Predictions of a model fitted to DFT for possibly hypothetical materials (not simulated directly):

ML-r²SCAN run on Y3Mg3Al2Zn [P-62m] finished: highest plasma frequency ωp in any direction = 3.94 eV
ML-r²SCAN run on Ge2NbTc4 [P4_2/mnm] finished: highest plasma frequency ωp in any direction = 4.03 eV